Formula  Symmetry  Case  Method  Formation energy E_f [eV]
Au3Mn2Al9  Immm  neutral Al vacancy, Al-rich  ML-r²SCAN  0.68
Ni6Mg3Ge5  Immm  neutral Ni monovacancy, Ni-rich  ML-r²SCAN  0.73
Al3LaTe6  P6_422  neutral Te monovacancy, Te-rich  ML-r²SCAN  2.54
YCu3Si6Ag4  Cmcm  neutral Ag monovacancy, Ag-rich  ML-r²SCAN  0.45